Compound & Space group & Case & Method & Remark & Charge-state transition level (0/+1) referenced to the VBM [eV] \\
\hline
MgSiP2 & I-42d & O on P's site & ML-r2SCAN with HSE06 band edges & further charges may be stable & 1.11 \\
orthorhombic Rb$_{2}$ZnH$_{4}$ & #62 & point defect Al$_{Zn}$ & ML-DD-RSH-CAM & further charges may be stable & 5.28 \\
orthorhombic Ag$_{2}$GeS$_{3}$ & #44 & point defect Ag$_{i}$ & ML-HSE06 & further charges may be stable & 0.58 \\
tetragonal BaAl$_{2}$Te$_{4}$ & #87 & point defect Ba$_{i}$ & ML-HSE06 & further charges may be stable & 2.24 \\
Li4P2S6 & P-3m1 & N on S's site & ML-HSE06 & further charges may be stable & 0.39 \\
trigonal SrBe$_{2}$WN$_{4}$ & #159 & point defect V$_{N}$ & ML-DD-RSH-CAM & further charges may be stable & 3.14 \\
rhombohedral SnGeS2 & R3m & Ho incorporated on the Sn sublattice & ML-HSE06 & further charges may be stable; 4f levels left out & 0.80 \\
Mg4CdSe5 & I-4 & Se vacancy & ML-DD-RSH-CAM & further charges may be stable & 2.21 \\
hexagonal CePuO$_{4}$ & #176 & point defect Pd$_{i}$ & ML-r2SCAN with HSE06 band edges & further charges may be stable & 1.91 \\
rhombohedral Al$_{2}$(CN$_{2}$)$_{3}$ & #167 & point defect Si$_{N}$ & ML-r2SCAN with HSE06 band edges & further charges may be stable & 2.63 \\
tetragonal Ba$_{3}$Hf$_{2}$O$_{7}$ & #139 & point defect V$_{Hf}$ & ML-HSE06 & further charges may be stable & 1.10 \\
rhombohedral aluminium carbide & #166 & point defect Mg$_{C}$ & ML-r2SCAN with HSE06 band edges & further charges may be stable & 1.03 \\
BaCaRu2O8 & R-3 & Ru on Ca's site & ML-r2SCAN with HSE06 band edges & further charges may be stable & 1.77 \\
InAlSb2 & I-42d & Ge on Al's site & ML-DD-RSH-CAM & further charges may be stable & 1.23 \\
BiVO4 & I41/amd & Mo on V's site & ML-r2SCAN with HSE06 band edges & further charges may be stable & 3.07 \\
Sr2CuO2Br & R-3m & Ce on Sr's site & ML-HSE06 & further charges may be stable & 3.49 \\
monoclinic Si$_{2}$Br$_{2}$AsP$_{3}$ & #5 & point defect V$_{Br}$ & ML-HSE06 & further charges may be stable & 1.01 \\
cubic calcium thioaluminate & #227 & point defect Co$_{Al}$ & ML-DD-RSH-CAM & further charges may be stable & 0.47 \\
monoclinic Cu$_{2}$HgGeSeS$_{3}$ & #8 & point defect La$_{Hg}$ & ML-r2SCAN with HSE06 band edges & further charges may be stable & 0.92 \\
ScTaO2(SeO3)2 & P21/c & O vacancy & ML-DD-RSH-CAM & further charges may be stable & 3.43 \\
tetragonal CuMg$_{2}$AlSe$_{4}$ & #121 & point defect Cl$_{Se}$ & ML-HSE06 & further charges may be stable & 2.47 \\
monoclinic Ba$_{3}$Zn$_{8}$Hg$_{21}$Te$_{32}$ & #8 & point defect Te$_{Hg}$ & ML-r2SCAN+rVV10 with HSE06 band edges & further charges may be stable & 0.22 \\
orthorhombic ZnWO$_{3}$F$_{2}$ & #63 & point defect Al$_{Zn}$ & ML-DD-RSH-CAM & further charges may be stable & 5.81 \\
monoclinic Sr$_{2}$Sc$_{2}$O$_{5}$ & #11 & point defect V$_{O}$ & ML-r2SCAN with HSE06 band edges & further charges may be stable & 3.89 \\
orthorhombic BeGeN$_{2}$ & #33 & point defect Pb$_{Ge}$ & ML-DD-RSH-CAM & further charges may be stable & 1.06 \\
tetragonal MgZnSe$_{2}$ & #122 & point defect Al$_{Mg}$ & ML-HSE06 & further charges may be stable & 3.05 \\
tetragonal AgHg$_{2}$AlS$_{4}$ & #121 & point defect H$_{i}$ & ML-HSE06 & further charges may be stable & 1.57 \\
tetragonal copper indium telluride & #122 & point defect H$_{i}$ & ML-HSE06 & further charges may be stable & 0.62 \\
tetragonal AgIn$_{2}$AsS$_{2}$ & #119 & point defect La$_{Ag}$ & ML-r2SCAN+rVV10 with HSE06 band edges & further charges may be stable & 0.77 \\
orthorhombic Ge$_{2}$N$_{3}$H & #36 & point defect V$_{N}$ & ML-HSE06 & further charges may be stable & 2.69 \\
Ba4Sn3O10 & I4/mmm & N on O's site & ML-HSE06 & further charges may be stable & 1.21 \\
monoclinic hafnium triselenide & #11 & point defect F$_{Se}$ & ML-r2SCAN+rVV10 with HSE06 band edges & further charges may be stable & 0.92 \\